Rough figures, taken from calculations and perturbed at random.

Entry for Ga on Si's site next to interstitial F in 4H-SiC (P63mc): approximate DFT-HSE06 charge-state transition level (0/-2) referenced to the VBM = 1.24 eV.
Q: What is the approximate PBE0 charge-state transition level (+3/+1) referenced to the VBM for the hydrogen–vacancy complex (H_i–V_O) in beta-Ga2O3 (remark: the atom fills the vacancy)? A: about 2.1 eV.
The approximate PBE0 functional places the charge-state transition level (+6/+4) referenced to the VBM for the carbon–carbon complex (C_O–C_O) in ordered Hf0.5Zr0.5O2 (Pc, no. 7, an ordered alloy) (remark: the host may rearrange around C_O–C_O(+6); C_O–C_O(+6) may not be converged; a level of C_O–C_O may be missing) at 2.1 eV.
Note that the approximate DFT-HSE06 charge-state transition level (0/-2) referenced to the VBM for the yttrium–aluminum complex (Y_Zr–Al_Zr) in ordered Hf0.5Zr0.5O2 (Pc, no. 7, an ordered alloy) is about 1.6 eV.
With exchange and correlation described by approximate DFT-HSE06, the charge-state transition level (0/-2) referenced to the VBM for the oxygen–germanium complex (O_i–Ge_Zr) in monoclinic ZrO2 (P2_1/c, no. 14) is 2.58 eV.
For the zirconium–aluminum complex (Zr_La–Al_La) in hexagonal La2O3 (P-3m1, no. 164) (remark: the host may rearrange around Al_La–Zr_La(+2)), the approximate DFT-r2SCAN charge-state transition level (+2/+1) referenced to the VBM is about 0.02 eV.
We consider the strontium–sulfur complex (Sr_Hf–S_O) in m-HfO2, for which the approximate DFT-HSE06 charge-state transition level (+2/0) referenced to the VBM is about 2.1 eV.
The short answer is that the approximate DFT-HSE06 charge-state transition level (0/-1) referenced to the VBM for a sulfur divacancy (V_S–V_S) in tungstenite (WS2) (P6_3/mmc, no. 194) is 1.24 eV.
Using approximate DFT-r2SCAN, we find that the charge-state transition level (+1/-1) referenced to the VBM for the fluorine–carbon complex (F_O–C_O) in bixbyite In2O3 is 1.7 eV.
The charge-state transition level (+1/-2) referenced to the VBM for the vacancy–hafnium complex (V_In–Hf_In) in c-In2O3 (remark: the host may rearrange around Hf_In–v_In(+1)), according to approximate PBE0, is about 2.29 eV.
In approximate PBE0, the charge-state transition level (+3/+2) referenced to the VBM associated with the copper interstitial (Cu_i) in corundum (Al2O3) is 1.05 eV.
The predicted charge-state transition level (-1/-2) referenced to the VBM for a missing lanthanum atom (V_La) in rhombohedral perovskite LaAlO3, using approximate DFT-HSE06, is 0.81 eV.
For the hafnium–carbon complex (Hf_Al–C_O) in alpha-Al2O3 (R-3c, no. 167) (remark: C_O–Hf_Al(-3) has rearranged away from the named sites; the host may rearrange around C_O–Hf_Al(-3)), the charge-state transition level (-1/-3) referenced to the VBM at the approximate DFT-r2SCAN level of theory is 7.18 eV.
As for the carbon–magnesium complex (C_i–Mg_Si) in 4H-SiC (remark: Mg_Si–C_i can rearrange into a lower defect), the charge-state transition level (+1/0) referenced to the VBM with approximate DFT-HSE06 comes out at about 0.90 eV.
Modelling the vacancy–nitrogen complex (V_O–N_O) in theta-Al2O3 (remark: a lower state of N_O–v_O(+2) may be missing) with approximate DFT-HSE06, one finds that the charge-state transition level (+2/+1) referenced to the VBM is about 1.2 eV.
Based on approximate DFT-r2SCAN, the charge-state transition level (-2/-3) referenced to the VBM for the vacancy–phosphorus complex (V_Si–P_Si) in beta-Si3N4 (remark: the host may rearrange around P_Si–v_Si(-2); P_Si–v_Si can rearrange into a lower defect) is estimated at about 2.30 eV.
